Estimates from a network trained on simulations

[ML-r²SCAN] KSr2As2PO8 (C2/m), (20-1) surface: ionization energy = 5.3 eV
[ML-r²SCAN+rVV10 with HSE06 band edges] Tl(0001) on Ca-ended CaSnO3(010) (orthorhombic perovskite structure): φBn = 0.7 eV
[ML-r²SCAN] nickel titanium oxide (Ni2TiO4) (Cmmm, orthorhombic), neutral V_Ti, Ti-rich: E_form = 12.7 eV
[ML-r²SCAN] yttrium copper silicide (Y2Cu3Si) (P2_1/m, monoclinic): estimated electronic band gap = 0.0 eV